Approximate values from a learned model (not first-principles results):

[ML-r2SCAN+U] Co2InAlO6 (P2_12_12_1, no. 19): electron effective mass = 2.46 m₀
[ML-HSE06 with spin–orbit coupling] interface of InxGa1−xAs (x = 0.6875) with In0.4375Al0.375Ga0.1875As, coherently strained to (001)-oriented InP (remark: this method failed a lab check): VBM of the first layer relative to the second layer = 0.23 eV
[an ML model of a learned potential] non-crystalline Ge11Sb7Te82: ρ_mass = 5.68 g/cm^3
[ML-DFT-HSE06] NaRu2O4 (Pnma): estimated VBM–CBM gap = 0.11 eV
[ML-DFT-r2SCAN] amorphous ZrO2 with a largely disordered SrLa overlayer, interfacial oxygen 4.5 nm⁻² (remark: a learned potential made the glass): W_sep (unrelaxed) = 4.12 J/m2
[ML-r2SCAN, quasi-harmonic to first order] Zr2Sc3Al3O10 (R-3m, no. 166): mean linear thermal expansion coefficient at 300 K from r2SCAN = 5.4 ppm/K
[ML-r2SCAN+rVV10 with HSE06 band edges] Fddd TiGe2(010) on Pca21 HfO2(210) (remark: this method failed a lab check): electron Schottky barrier = 2.07 eV
[ML-DFT-r2SCAN] Nb, indium dissolved at low concentration: solution energy referenced to the solute's elemental chemical potential = -0.33 eV
[ML-r2SCAN+rVV10 with HSE06 band edges] trigonal ZrTe2(0001) on a rhombohedral BaTiO3(11-20) substrate (remark: this method failed a lab check): electron Schottky barrier = 1.61 eV
[ML-DFT-PBEsol] Na2C3Ir4Sb4Ge6 (P4/mbm): estimated VBM–CBM gap = 0.00 eV
[ML-DFT-r2SCAN] Gd3Si5/AlGaN2(10-10) contact: interfacial energy = 0.59 J/m2
[ML-r2SCAN+rVV10] Cs2AgTaTe4 (Fddd): compression modulus = 14.6 GPa
[ML-r2SCAN+rVV10] CHS3(10-1) slab (P2_1, no. 4): γ_surf = 0.14 J/m2
[ML-r2SCAN+rVV10 with HSE06 band edges] Pm-3m LuPd(111) on Fm-3m GeTe(100) (remark: this method failed a lab check): electron Schottky barrier = 0.35 eV
[ML-DFT-r2SCAN] NbCo4Au (F-43m, no. 216): estimated VBM–CBM gap = 0.00 eV
[ML-DFT-r2SCAN] Hf3Ti2GeB8 (P-6m2, no. 187): estimated VBM–CBM gap = 0.00 eV
[ML-DFT-r2SCAN] BeAlCl4 (P-42c, no. 112): mh* = 10.2 m₀
[ML-DFT-r2SCAN] Ti3PtO8 (P2/m): electronic contribution to the dielectric constant from r2SCAN = 7.58
[ML-r2SCAN+rVV10] Cmcm NiB(010) on Fddd TiSi2(111) (remark: this method failed a lab check): work of separation per unit area = 2.47 J/m2
[ML-DFT-r2SCAN] Be3Al2In4C6(101) slab (P-1, no. 2): VBM depth below vacuum = 4.09 eV
[ML-DFT-r2SCAN] Dy3SnSbSO8 (P-1, no. 2), interchange of one Sb atom and one Dy atom, charge: 0: formation energy of a close antisite pair = 1.60 eV
[ML-r2SCAN+rVV10] monolayer SnSe on ZrSiSe: Wad (unrelaxed) = 0.38 J/m2
[ML-r2SCAN+U] Rb5KF6(20-1) slab (C2/m, no. 12): VBM depth below vacuum = 6.03 eV
[ML-DFT-r2SCAN] Zn3Sb2S8 (C2, no. 5): estimated VBM–CBM gap = 1.61 eV
[ML-r2SCAN with HSE06 band edges] ScIn3/diamond(001) contact (remark: this method failed a lab check): electron Schottky barrier = 4.17 eV
[ML-r2SCAN+rVV10] MoO2(100) covered by TiN(001) (remark: this method failed a lab check): interface separation energy = 1.55 J/m2
[ML-r2SCAN+rVV10 with HSE06 band edges] monolayer antimonene on VN(100) (remark: this method failed a lab check): electron Schottky barrier = 0.44 eV
[ML-DFT-r2SCAN] La4Co2Zn3 (P2/m, no. 10): shear modulus = 18.4 GPa
[ML-r2SCAN+rVV10] non-crystalline Ge7Sb15Te6Se72 (remark: a learned potential made the glass): mass density ρm = 4.73 g/cm^3
[ML-r2SCAN and PBEsol+U] Cu4FeGe2S7 (C2, no. 5): total (electronic + ionic) dielectric constant = 13.0
[ML-DFT-r2SCAN] Ba2Nb3SbRu2O16 (P1, no. 1) (remark: without LO-TO splitting): top zone-centre optical mode = 844 1/cm
[ML-r2SCAN with HSE06 band edges] YPd3/Si(111) contact, with Sc segregated at the interface (remark: this method failed a lab check): electron Schottky barrier = 0.51 eV